Rough figures, taken from calculations and perturbed at random.

The approximate r2SCAN+rVV10 with HSE06 band edges functional places the electron injection barrier for the Tl(0001)/quartz-type SiO2(0001) interface at 1.21 eV.
Next is a Ti–vacancy defect pair (Ti_Hf–V_Si) in hafnon (HfSiO4) (remark: the host may rearrange around Ti_Hf–v_Si(-5); Ti_Hf–v_Si(-5) may not be converged; Ti_Hf–v_Si can rearrange into a lower defect; v_Si(-4) may not be converged; v_Si can rearrange into a lower defect), where approximate hybrid DFT (HSE06) puts the binding energy E_b (n-type limit, E_F = E_c, energy released on pairing) at about -1.69 eV.
Approximate DFT (r2SCAN) puts the E_b (solute–vacancy, positive = attractive) for Zr migration by the vacancy mechanism in Al (Fm-3m, fcc, on Al's site, paired with a vacancy of Al) at about 0.11 eV.
As for F-43m BeSe(110) on R3m GeTe(11-20), the ΔE_c (BeSe relative to GeTe) with approximate r2SCAN+rVV10 with HSE06 band edges comes out at about 1.13 eV.
According to approximate hybrid DFT (HSE06), the metastable (2+/+) charge transition level below the CBM for a Cd–vacancy defect pair (Cd_Ga–V_N) in wurtzite GaN (No. 186) equals about 2.7 eV.
